Estimates for ideal, clean interfaces

1. Ag(111) on TaSi2(0001) (C40 structure): ML-predicted r2SCAN+rVV10 (remark: this method has passed no lab check, and failed one on pairs that react) work of separation 2.3 J/m²
2. hexagonal Si3N4(10-10) on top of fluorite ThO2(110): ML-predicted r2SCAN+rVV10 work of separation 2.43 J/m²
3. tetragonal Ta2Ni(101) on top of tetragonal Hf5Te4(110): ML-predicted r2SCAN+rVV10 work of separation 2.31 J/m²
4. orthorhombic Pd3B(001) on top of monoclinic SrBi2O4(100): ML-predicted r2SCAN+rVV10 (remark: this method failed a lab check: work of separation) work of separation 0.72 J/m²
5. Fm-3m NbN(100) on Fm-3m ZrC(100): ML-predicted r2SCAN+rVV10 work of separation 1.71 J/m²
6. Fm-3m Cu(111) on Im-3m Ir3Ge7(100): ML-predicted r2SCAN+rVV10 work of separation 2.4 J/m²
7. trigonal TiTe2(0001) on top of fcc Co(100): ML-predicted r2SCAN+rVV10 work of separation 1.31 J/m²
8. Fm-3m Pt(111) on P213 ZrOS(110): ML-predicted r2SCAN+rVV10 (remark: this method failed a lab check: work of separation) work of separation 1.82 J/m²
9. bcc Nb(100) on top of monoclinic NbAs2(20-1): ML-predicted r2SCAN+rVV10 work of separation 4.05 J/m²
10. fcc Al(110) on top of cubic LaTe(100): ML-predicted r2SCAN+rVV10 work of separation 1.06 J/m²
11. orthorhombic RuB2(001) on top of orthorhombic SrSn(010): ML-predicted r2SCAN+rVV10 work of separation 2.48 J/m²
12. hexagonal Ti(10-10) on top of tetragonal Mo2B(001): ML-predicted r2SCAN+rVV10 work of separation 5.17 J/m²
13. perovskite Ti3AlC(111) on top of hexagonal BaAg5(0001): ML-predicted r2SCAN+rVV10 work of separation 2.78 J/m²
14. cubic InP(110) on top of half-Heusler LiZnN(110): ML-predicted r2SCAN+rVV10 work of separation 0.98 J/m²
15. fcc Ni(111) on top of cubic Mo3Si(111): ML-predicted r2SCAN+rVV10 work of separation 4.31 J/m²
16. Fm-3m Au(100) on I41/amd WB(001): ML-predicted r2SCAN+rVV10 work of separation 2.74 J/m²
17. C40 NbGe2(0001) on top of cubic InP(111)B: ML-predicted r2SCAN+rVV10 (remark: this method failed a lab check: work of separation) work of separation 1.77 J/m²
18. Al-terminated aluminium diboride-type AlB2(0001)/Hf(0001) interface: ML-predicted r2SCAN+rVV10 (remark: this method has passed no lab check, and failed one on pairs that react) work of separation 3.78 J/m²
19. C2/m CoGe(100) on Pnma TiSi(001): ML-predicted r2SCAN+rVV10 work of separation 2.71 J/m²
20. rock-salt NaI(110) on top of orthorhombic LaCrO3(001): ML-predicted r2SCAN+rVV10 work of separation 0.6 J/m²
21. cubic Nb3Pt(111) on top of tetragonal FePt(101): ML-predicted r2SCAN+rVV10 work of separation 3.9 J/m²
22. rock salt-type NaCl(001)/Ce(111) interface: ML-predicted r2SCAN+rVV10 (remark: this method failed a lab check: a work of adhesion's change between two substrates) work of separation 0.54 J/m²
23. C15 YPt2(100) on top of TaN(10-11) (P-6m2): ML-predicted r2SCAN+rVV10 work of separation 3.57 J/m²
24. CsCl-type PrHg(111) on top of β-Mg2V2O7(001): ML-predicted r2SCAN+rVV10 (remark: this method failed a lab check: work of separation) work of separation 1.45 J/m²